ML-r2SCAN with HSE06's shift gives Si0.86Sr0.14O0.78N0.72 glass (remark: a learned potential made the glass; this method failed a lab check) a refractive index at 633 nm of 1.767.